At the ML-r2SCAN meta-GGA level, a neutral O vacancy in Ga3CrO6 (R-3) (O-rich) shows a formation energy E_f of 5.18 eV.

According to ML-r2SCAN+rVV10, an As (01-12) contact to single-layer α-In2Se3 (tetrahedral In down) has an unrelaxed separation energy per unit area of 0.28 J m⁻².

At the ML-r2SCAN+rVV10 with HSE06 band edges level, a Cu (111) contact to single-layer SnS2 (remark: this method failed a lab check) shows an n-type Schottky barrier height of 0.25 eV.

According to ML-r2SCAN meta-GGA, glassy W82Ca14H4 (at.%, mass density 2.235 g cm⁻³) (remark: a learned potential made the glass) has a static relative permittivity ε_r of 15.9.

At the ML model of the study of adsorption in HSE06+D4 (starting from r2SCAN+rVV10's structures) level, the (20-21) surface of hexagonal AlGaO3 (P6_3/mmc) shows an adsorption energy ΔE_O calculated with HSE06+D4 of 2.45 eV.

At the ML-r2SCAN meta-GGA level, hexagonal Al3CuMg2 (P6_3/mmc) shows a plasma frequency ω_p of 5.71 eV.

At the ML-BEEF-vdW, on RPBE's structures level, the (130) surface of orthorhombic V4Ca8P9N3 (Cmc2_1) shows an E_ads of OH (BEEF-vdW) of -1.35 eV.

According to ML-r2SCAN+rVV10, NaCl-type HoAs (100) on a hexagonal WSe2 (0001) substrate (remark: this method failed a lab check) has a work of separation per unit area of 0.42 J m⁻².

At the ML-r2SCAN+rVV10 with HSE06 band edges level, zircon-type TaBO4 (100) on cubic NaBr (100) shows an E_v(TaBO4) - E_v(NaBr) of -1.41 eV.

At the ML-r2SCAN meta-GGA level, amorphous Mg52Si33Y15 oxynitride with 35% N (remark: a learned potential made the glass) shows a ΔE_f of -2.37 eV per atom.

At the ML-r2SCAN meta-GGA level, rhombohedral Cd2Cu3SbO6 (R-3c) shows a hole effective mass m_p* of 3.4 m₀.

At the ML-r2SCAN+U+rVV10 level, MnB2S4O16 (P-1) shows a shear modulus of 22.5 GPa.

At the ML-r2SCAN meta-GGA level, monoclinic K2LaAgB2O6 (P2_1/c) shows a bulk modulus B_0 of 58 GPa.

According to ML-HSE06 hybrid DFT, Sb3Se2 (C2/m) has an estimated band gap E_g of 0.00 eV.

At the ML model of a dielectric-dependent hybrid + spin-orbit coupling level, the LaSc0.25In0.75O3/Ba0.5Pb0.5SnO3 interface on a (001) BiGa0.75Sc0.25O3 substrate (remark: this method failed a lab check) shows an E_v(LaSc0.25In0.75O3) - E_v(Ba0.5Pb0.5SnO3) of 0.11 eV.

At the ML-r2SCAN meta-GGA level, As and Al on each other's sites in Mg8Al3InAs10 (C2) (charge: 0) shows a ΔE for site exchange of a nearby atom pair of 2.29 eV.

At the ML-r2SCAN meta-GGA level, monoclinic Be2Ta3Li3B6O20 (C2/m) shows a static dielectric constant ε_0 of 12.2.

According to ML-r2SCAN meta-GGA, trigonal Ir2CaSr3O9 (P-3m1) has a shear modulus of 75 GPa.

According to ML-r2SCAN meta-GGA, the (010) surface of orthorhombic TiHfN (Imma) has a surface energy per unit area of 2.27 J m⁻².

According to ML-r2SCAN with hybrid band edges, amorphous La0.9Nb0.1O1.6 on Ge (remark: a learned potential made the glass; this method failed a lab check) has a CBO (La0.9Nb0.1O1.6 relative to Ge) of 2.74 eV.

According to ML-r2SCAN+rVV10, glassy (Al2O3)0.7(La2O3)0.3 (remark: a learned potential made the glass) has an energy of formation of -3.41 eV per atom.

At the ML-r2SCAN meta-GGA level, monoclinic PbGa3Pt2Ba2 (Cm) shows a shear modulus of 23.6 GPa.

According to ML-r2SCAN+rVV10 with HSE06 band edges, a Tl (10-10) contact to single-layer SnS (remark: this method failed a lab check) has an n-type Schottky barrier height of 0.66 eV.

According to ML-r2SCAN meta-GGA, Hf in Cu at 500 K has a grain-boundary segregation free energy ΔG_seg of -0.86 eV.